Machine-learning estimates, not calculations

Within ML-estimated hybrid DFT (HSE06), the Cr_i–Li_Ga pair in GaN is found to have an E_b (Li_Ga′′ + Cr_i• → (Li_Ga-Cr_i)′, positive means attraction) of 2.11 eV.

The Li_i–H_i pair in low quartz (SiO2) was studied in ML-predicted hybrid DFT (HSE06), where its E_b (Fermi level at the conduction band minimum, positive means attraction) equals -0.13 eV.

The Sn_Sc–Hf_Sc pair in bixbyite Sc2O3 was studied in estimated hybrid DFT (HSE06), where its E_b (Hf_Sc′ + Sn_Sc′ → (Hf_Sc-Sn_Sc)′′, positive means attraction) equals 0.14 eV.

Al on Si's site next to P on O's site in HfSiO4 [I41/amd] was studied in estimated hybrid DFT (HSE06), where its E_b (Al_Si′ + P_O••••• → (Al_Si-P_O)••••, positive means attraction) equals 3.06 eV.

Within ML-hybrid DFT (HSE06), the Nb_Ga–Al_Ga pair in beta-Ga2O3 [#12] is found to have an E_b (Fermi level at the conduction band minimum, positive means attraction) of 0.01 eV.

P on O's site next to Y on Zr's site in monoclinic ZrO2 [P21/c] was studied in surrogate hybrid DFT (HSE06), where its E_b (P_O• + Y_Zr′ → (P_O-Y_Zr)×, positive means attraction) equals 0.4 eV.

Interstitial Fe next to interstitial Ni in bixbyite In2O3 [Ia-3] was studied in surrogate hybrid DFT (HSE06), where its E_b (Fe_i• + Ni_i× → (Fe_i-Ni_i)•, positive means attraction) equals 0.27 eV.

Within surrogate hybrid DFT (HSE06), the N_O–B_Sn pair in α-SnO is found to have an E_b (B_Sn• + N_O′ → (B_Sn-N_O)×, positive means attraction) of 0.65 eV.

Within surrogate hybrid DFT (HSE06), the Re_Zn–N_Se pair in ZnSe is found to have an E_b (N_Se′ + Re_Zn• → (N_Se-Re_Zn)×, positive means attraction) of 0.79 eV.

The Li_Hf–F_O pair in ordered Hf0.5Zr0.5O2 [#7] (alloy in an ordered configuration) was studied in surrogate hybrid DFT (HSE06), where its E_b (Fermi level at the host's own trapped hole's level, positive means attraction) equals 0.38 eV.

Al on Ga's site next to interstitial Na in zinc-blende GaAs [F-43m] was studied in ML-hybrid DFT (HSE06), where its E_b (Al_Ga× + Na_i• → (Al_Ga-Na_i)•, positive means attraction) equals -0.02 eV.

Within estimated hybrid DFT (HSE06), F on C's site next to In on Si's site in 4H-SiC [P63mc] is found to have an E_b (Fermi level in the middle of the gap, positive means attraction) of 1.76 eV.

Within ML-hybrid DFT (HSE06), Sn on Al's site next to interstitial F in alpha-Al2O3 [R-3c] is found to have an E_b (neutral pair from neutral constituents, positive means attraction) of 4.87 eV.

Within ML-predicted hybrid DFT (HSE06), the N_i–Cu_i pair in Ge is found to have an E_b (neutral pair from neutral constituents, positive means attraction) of 1.25 eV.

Within ML-hybrid DFT (HSE06), the Sc_Ge–Fe_Ge pair in alpha-quartz GeO2 is found to have an E_b (Fe_Ge• + Sc_Ge• → (Fe_Ge-Sc_Ge)••, positive means attraction) of 0.46 eV.

The V_B–Se_As pair in cubic BAs was studied in ML-predicted hybrid DFT (HSE06), where its E_b (Se_As• + V_B′′ → (Se_As-V_B)′, positive means attraction) equals 2.13 eV.